Estimates for ideal, clean interfaces

[surrogate r2SCAN+rVV10] erbium(0001) grown on nickel nitride (11-21): work of separation (WoS) = 4.3 J m⁻²
[surrogate r2SCAN+rVV10] Im-3m Mo(110) on Imma Ca3GeO(110) (remark: this method failed a lab check: work of separation): work of separation (WoS) = 2.1 J m⁻²